YRu$_5$B$_2$(011) slab (Immm)
functional: ML-DFT-r2SCAN
surface energy σ: 2.38 J m-2

R-3m LiPb(10-11) on I41/amd Mo2N(001)
functional: ML-r2SCAN+rVV10
remark: this method failed a lab check
W$_{sep}$: 1.86 J m-2

tetragonal SnF$_4$(001)/cubic BaSnO$_3$(100) stack, lattice match 3
functional: ML-r2SCAN+rVV10 with HSE06 band edges
valence band offset (SnF$_4$ relative to BaSnO$_3$): -4.58 eV

La14Co21Rh2 (P-3m1)
functional: ML-DFT-r2SCAN
plasma frequency ω$_p$: 1.63 eV